orthorhombic RbNa2CrH6 [Pnnm, No. 58] by ML-r2SCAN meta-GGA => effective mass of holes 35 m_0